# Values estimated by a neural network for possibly hypothetical materials (not first-principles results)

YMnS2 (space group R-3m)
functional: ML-r2SCAN meta-GGA
bulk elastic modulus: 76 GPa

LaAu2Cd2 (space group P-3m1)
functional: ML-r2SCAN meta-GGA
bulk elastic modulus: 78 GPa